Task: estimate the ML-r²SCAN+rVV10 result for Rb3GaF6 (Fm-3m).
Answer: shear modulus 13 GPa